| crystal | symmetry | method | optical reflectivity R at 650 nm [%] |
|---|---|---|---|
| BiCu2Pd5 | No. 139 | ML-DFT-r2SCAN | 64.7 |
| BiMg3Rh4 | No. 166 | ML-DFT-r2SCAN | 56.6 |
| Sr32La3Y21BiSb7 | P3m1 | ML-DFT-r2SCAN | 48.6 |
| Fe8Hf3HoMn4Sc | No. 143 | ML-DFT-r2SCAN | 56.2 |
| Cu2FeNiZn8 | No. 166 | ML-DFT-r2SCAN | 63.9 |
| Mg3ZnGa2 | Pmmn | ML-DFT-r2SCAN | 71.5 |
| Pt2Ru | No. 58 | ML-DFT-r2SCAN | 78.3 |
| Co10In3La6Ni9 | No. 162 | ML-DFT-r2SCAN | 58.4 |